Surrogate-model predictions

Task: estimate the surrogate r2SCAN+rVV10 result for α-W(110) deposited on cubic CdSe(110) (remark: this method failed a lab check: work of separation).
Answer: ideal work of separation (W_sep) 1.9 J/m2

Task: estimate the surrogate r2SCAN+rVV10 result for YCuS2(100) deposited on KSnAs(10-10).
Answer: ideal work of separation (W_sep) 0.7 J/m2

Q: What does surrogate r2SCAN+rVV10 give for IrSi(010) deposited on Tm(10-11)?
A: The ideal work of separation (W_sep) is 4.1 J/m2.

Task: estimate the surrogate r2SCAN+rVV10 result for Al(111) on MgTiO3(0001) (remark: this method failed a lab check: a work of adhesion's change between two substrates).
Answer: separation work 0.7 J/m2

Q: What does surrogate r2SCAN+rVV10 give for P63/mmc CuScO2(10-10) on Fm-3m SrS(100)?
A: The ideal work of separation (W_sep) is 0.5 J/m2.

Q: What does surrogate r2SCAN+rVV10 give for Cu2SnTe3(121) deposited on Re(0001)?
A: The ideal work of separation (W_sep) is 2.2 J/m2.

Task: estimate the surrogate r2SCAN+rVV10 result for I41/amd MoB(001) on P6/mmm AlB2(10-11).
Answer: ideal work of separation (W_sep) 3 J/m2

Task: estimate the surrogate r2SCAN+rVV10 result for R-3m Ti5Al2C3(0001) on P63/mcm Hf5Ge3(10-10).
Answer: ideal work of separation (W_sep) 4.1 J/m2

Q: What does surrogate r2SCAN+rVV10 give for Pnma BiCuS2(001) on P-43m Cu3TaTe4(100)?
A: The ideal work of separation (W_sep) is 0.5 J/m2.

Task: estimate the surrogate r2SCAN+rVV10 result for Ta5B6(010) deposited on Ta(100).
Answer: ideal work of separation (W_sep) 5.9 J/m2

Q: What does surrogate r2SCAN+rVV10 give for NiAl(110) deposited on TiNiSn(110) (remark: this method failed a lab check: work of separation)?
A: The ideal work of separation (W_sep) is 3.8 J/m2.

Task: estimate the surrogate r2SCAN+rVV10 result for HfH2(101) deposited on Hf(10-11).
Answer: ideal work of separation (W_sep) 3.1 J/m2

Q: What does surrogate r2SCAN+rVV10 give for NiAl(111) deposited on cubic CuI(111)A (remark: this method failed a lab check: work of separation)?
A: The ideal work of separation (W_sep) is 1.6 J/m2.

Task: estimate the surrogate r2SCAN+rVV10 result for Lu(0001) deposited on Ba2SnO4(001) (remark: this method failed a lab check: work of separation).
Answer: ideal work of separation (W_sep) 1.5 J/m2

Q: What does surrogate r2SCAN+rVV10 give for P63/mmc Cr2AlC(0001) on Fm-3m KI(100) (remark: this method failed a lab check: work of separation)?
A: The ideal work of separation (W_sep) is 0.4 J/m2.

Q: What does surrogate r2SCAN+rVV10 give for CuZn(110) on OsB2(110) (ruthenium diboride structure) (remark: this method has passed no lab check, and failed one on pairs that react)?
A: The separation work is 3 J/m2.

Q: What does surrogate r2SCAN+rVV10 give for P42/mnm SnO2(101) on Pnma SnSe(100)?
A: The ideal work of separation (W_sep) is 0.6 J/m2.

Q: What does surrogate r2SCAN+rVV10 give for Cmcm LaRh(010) on Im-3m Fe(110)?
A: The ideal work of separation (W_sep) is 2.4 J/m2.

Task: estimate the surrogate r2SCAN+rVV10 result for β-W(110) deposited on GaAs(110) (remark: this method failed a lab check: work of separation).
Answer: ideal work of separation (W_sep) 2.7 J/m2

Task: estimate the surrogate r2SCAN+rVV10 result for Pnma PdSi(111) on Fm-3m NbN(100).
Answer: ideal work of separation (W_sep) 1.8 J/m2

Q: What does surrogate r2SCAN+rVV10 give for Co2Si(101) deposited on MgSiAs2(110) (remark: this method failed a lab check: work of separation)?
A: The ideal work of separation (W_sep) is 2.6 J/m2.

Task: estimate the surrogate r2SCAN+rVV10 result for Ce(001) on Na2O(110) (remark: this method failed a lab check: a work of adhesion's change between two substrates).
Answer: separation work 1.5 J/m2

Task: estimate the surrogate r2SCAN+rVV10 result for ZrRu(100) deposited on TaB(010).
Answer: ideal work of separation (W_sep) 7.4 J/m2

Q: What does surrogate r2SCAN+rVV10 give for Zr3Si(100) deposited on BaO(100) (remark: this method failed a lab check: work of separation)?
A: The ideal work of separation (W_sep) is 1.7 J/m2.